Every entry in this file is a machine-learned estimate of what the listed functional would return, not a calculated or measured result. Some random noise has been added.

Using estimated HSE06, we find that the binding energy Eb (energy cost of separating the pair) for neutral pair from neutral constituents for a pair made of a substitutional silicon impurity and a substitutional rhenium impurity in diamond-cubic germanium is 0.3 eV.
Estimated r²SCAN predicts the energy of segregation (dopant at the optimal interface site minus dopant in the semiconductor) for the a-SiO2/Ge(001) heterointerface hosting the Pt_i defect (remark: an idealized interface; a learned potential made the glass) to be -0.8 eV.
The table lists the estimated HSE06 E$_{bind}$ for neutral pair from neutral constituents (energy released on pairing) for a Pd interstitial paired with a S interstitial in cubic ZnS as 2.1 eV.
In this work, the best-site segregation energy for interstitial niobium placed at the RhSi (FeSi type)-on-Ge(110) interface (remark: an idealized interface) at the estimated r²SCAN level is -3.3 eV.
In this work, the binding energy of the complex (positive if bound) for neutral pair from neutral constituents for a B_{i}-Co_{Zn} pair in wurtzite ZnO (P63mc, #186) at the estimated HSE06 level is about 2.68 eV.
The estimated HSE06 functional places the binding energy (positive if they attract) (between neutral defects) for Cl on Te's site next to interstitial W in zinc-blende CdTe (F-43m) at 1.0 eV.
The predicted dopant segregation energy (best interface site relative to the semiconductor interior, negative if the interface is preferred) for the manganese interstitial at the Ge(111) face beneath a layer of Pt3Si (remark: an idealized interface), using estimated r²SCAN, is about -3.1 eV.
Estimated HSE06 | the vacancy-dopant cluster In2Zn2V in diamond cubic Si (Fd-3m) | total complex binding energy (summed formation energies of the neutral constituents minus that of the neutral cluster) | 6.5 eV
Note on N on O's site next to interstitial Fe in wurtzite BeO (P63mc): binding energy (positive if they attract) (between neutral defects) with estimated HSE06 is 6.7 eV.
For reference, the estimated r²SCAN interface segregation energy (referenced to the dopant inside the semiconductor, negative if the best interface site attracts it) for tin on a host lattice site at the interface that Ge(110) forms with Sr5Ge3 (relaxed from COD 8101451) (remark: an idealized interface) is -0.33 eV.
